Machine-learning estimates, not calculations

surrogate HSE06 gives a pair made of interstitial Be and a N-for-O substitution in rutile TiO₂ a binding energy (positive if they attract) (between neutral defects) of 2.4 eV. ML-predicted HSE06 gives a pair made of interstitial N and interstitial K in monoclinic HfO₂ a binding energy (positive if they attract) (K_i(+1) + N_i(-3) → K_i–N_i(-2)) of 1.22 eV. ML-estimated HSE06 predicts that interstitial F next to interstitial Li in rutile SnO2 (space group P42/mnm) has a binding energy (positive if they attract) (Fermi level at the valence band's top) of 0.02 eV. ML-estimated HSE06 gives a pair made of a Na-for-Ga substitution and a Mg-for-Ga substitution in monoclinic Ga₂O₃ a binding energy (positive if they attract) (Mg_Ga(-1) + Na_Ga(0) → Mg_Ga–Na_Ga(-1)) of 0.36 eV. ML-HSE06 predicts that a pair made of interstitial Cl and a S-for-O substitution in bixbyite In₂O₃ (space group Ia-3) has a binding energy (positive if they attract) (S_O(+4) + Cl_i(+1) → S_O–Cl_i(+5)) of -0.89 eV. ML-predicted HSE06 gives a pair made of interstitial Cu and a missing Si atom in hafnon (HfSiO₄) a binding energy (positive if they attract) (v_Si(-1) + Cu_i(+1) → v_Si–Cu_i(0)) of 3.97 eV. surrogate HSE06 gives a pair made of a missing Te atom and an Y-for-Zn substitution in ZnTe a binding energy (positive if they attract) (Fermi level at the conduction band's bottom) of 0.94 eV. ML-estimated HSE06 predicts that S on Ge's site next to interstitial Co in diamond-cubic Ge (space group Fd-3m) has a binding energy (positive if they attract) (Fermi level at mid-gap) of 0.66 eV. ML-HSE06 gives a pair made of interstitial Na and an As-for-Zr substitution in monoclinic ZrO₂ a binding energy (positive if they attract) (As_Zr(+1) + Na_i(+1) → As_Zr–Na_i(+2)) of 0.28 eV. ML-HSE06 gives a pair made of interstitial Be and a C-for-O substitution in α-quartz SiO₂ (space group P3₂21) a binding energy (positive if they attract) (C_O(-1) + Be_i(0) → C_O–Be_i(-1)) of 2.58 eV. ML-HSE06 gives a pair made of interstitial Fe and a Mg-for-Si substitution in β-Si₃N₄ (space group P6₃/m) a binding energy (positive if they attract) (between neutral defects) of 5.03 eV. ML-HSE06 predicts that a pair made of a missing N atom and a Ge-for-B substitution in hexagonal BN has a binding energy (positive if they attract) (Ge_B(-1) + v_N(0) → Ge_B–v_N(-1)) of 4.25 eV. surrogate HSE06 gives Sb on In's site next to interstitial Cr in InGaZnO4 (space group P2/m) (an ordered alloy) a binding energy (positive if they attract) (Sb_In(+2) + Cr_i(+1) → Sb_In–Cr_i(+3)) of -0.7 eV. ML-HSE06 predicts that a pair made of interstitial Co and a Cl-for-C substitution in 3C-SiC (space group F-43m) has a binding energy (positive if they attract) (Cl_C(+2) + Co_i(+1) → Cl_C–Co_i(+3)) of -0.95 eV. ML-estimated HSE06 predicts that a pair made of a Zr self-interstitial and a Ni-for-Zr substitution in zircon-type ZrSiO₄ has a binding energy (positive if they attract) (Ni_Zr(-2) + Zr_i(+3) → Ni_Zr–Zr_i(+1)) of 3.61 eV. ML-HSE06 predicts that a pair made of interstitial Mn and Zn at a substitutional site in Si has a binding energy (positive if they attract) (Zn_Si(-1) + Mn_i(+1) → Zn_Si–Mn_i(0)) of 2.01 eV. ML-estimated HSE06 gives Fe on Zn's site next to S on O's site in wurtzite ZnO (space group P63mc) a binding energy (positive if they attract) (Fe_Zn(+2) + S_O(0) → Fe_Zn–S_O(+2)) of 0.1 eV. surrogate HSE06 gives a pair made of a P-for-O substitution and a B-for-Al substitution in θ-Al₂O₃ a binding energy (positive if they attract) (B_Al(+1) + P_O(+4) + h⁺ → B_Al–P_O(+6)) of 1.85 eV. surrogate HSE06 predicts that F on S's site next to interstitial Be in 2H-WS2 (space group P63/mmc) has a binding energy (positive if they attract) (F_S(-1) + Be_i(0) → F_S–Be_i(-1)) of 1.09 eV. ML-HSE06 gives a pair made of interstitial Mn and an O-for-F substitution in CaF₂ (space group Fm-3m) a binding energy (positive if they attract) (between neutral defects) of 3.33 eV. ML-predicted HSE06 gives a pair made of interstitial Na and interstitial K in cubic BAs (space group F-43m) a binding energy (positive if they attract) (K_i(+1) + Na_i(+1) → K_i–Na_i(+2)) of -0.22 eV. estimated HSE06 gives a pair made of a W-for-In substitution and a Ti-for-Ga substitution in CuAu-I ordered In₀.₅Ga₀.₅As (space group P-4m2) (ordered alloy structure) a binding energy (positive if they attract) (Ti_Ga(+1) + W_In(+1) → Ti_Ga–W_In(+2)) of -0.17 eV. estimated HSE06 gives a vacancy of P next to interstitial Mn in zinc-blende InP (space group F-43m) a binding energy (positive if they attract) (v_P(+1) + Mn_i(0) → v_P–Mn_i(+1)) of 1.33 eV. estimated HSE06 gives a pair made of a missing Zn atom and an Ag-for-Zn substitution in ZnSe a binding energy (positive if they attract) (Fermi level at mid-gap) of -0.44 eV.